Estimated by a model fitted to DFT

We ran ML-estimated HSE06 on a nearest-neighbor pair of a vacant silicon site and tin in place of one carbon atom in 4H-SiC and found that its pair binding energy for a Fermi level at the conduction band's bottom is 3.69 eV.

When the interstitial As atom [+3] in wurtzite AlN is calculated with surrogate r2SCAN, the migration energy is 1.61 eV.

We ran ML-predicted HSE06 on vacancy-mediated Y_B (V_B partner) with charge -3 in BN (zinc-blende) and found that its diffusion barrier is 3.66 eV.

When the Nb_Hf-Zr_Hf complex in m-HfO2 is calculated with ML-HSE06, the fixed-charge binding energy (q = -1) is 0.02 eV.

We ran estimated r2SCAN on Mo in interstitial configuration [+4] in rutile GeO2 and found that its migration barrier is 1.94 eV.

When the Y_Ga-V_N complex in wurtzite GaN (P63mc) is calculated with ML-estimated HSE06, the binding energy (positive if they attract) (Y_Ga(0) + v_N(+2) → Y_Ga–v_N(+2)) is 0.56 eV.

When substitutional Fe on the Al sublattice paired with a Mg_Al substitution in α-Al2O3 is calculated with surrogate HSE06 (remark: shallow levels aren't counted), the ε(+1/0) referenced to the valence band edge is 0.85 eV.

When a complex of As on the Zr site and Ti substituting for Zr in monoclinic ZrO2 (P21/c) is calculated with ML-HSE06 (remark: shallow levels aren't counted), the ε(-2/-4) referenced to the valence band edge is 4.73 eV.

We ran estimated HSE06 on the S_Si-Ta_Si complex in silicon and found that its Fermi-level-dependent binding energy at mid-gap is 0.94 eV.

We ran ML-HSE06 on the Zn_Ga-Cl_i complex in β-Ga2O3 (remark: shallow levels aren't counted) and found that its thermodynamic charge transition level (+2/+1) from the valence band is 0.44 eV.

When Be on Ga's site next to interstitial As in zinc-blende GaAs is calculated with estimated HSE06 (remark: shallow levels aren't counted), the 0/-1 thermodynamic level (from VBM) is 1.15 eV.

When the Mo_Si substitutional defect directly beside W substituting for Si in hafnon, HfSiO4 is calculated with ML-estimated HSE06 (remark: shallow levels aren't counted), the +1/0 charge-state transition energy above the VBM is 4.14 eV.

When migration of interstitial aluminum in SiO2 (P3221) (α-quartz, charge 0) is calculated with surrogate r2SCAN, the energy barrier for diffusion (excluding formation) is 1.22 eV.